hexagonal Ti<sub>2</sub>AlC(0001)/cubic Li<sub>2</sub>O(111), lattice match 2
functional: ML-r2SCAN+rVV10 with HSE06 band edges
remark: this method failed a lab check
electron injection barrier: 3.33 eV

cubic NdTe(100)/cubic Na<sub>2</sub>Se(111)
functional: ML-r2SCAN+rVV10 with HSE06 band edges
remark: this method failed a lab check; 4f levels left out
electron injection barrier: 0.31 eV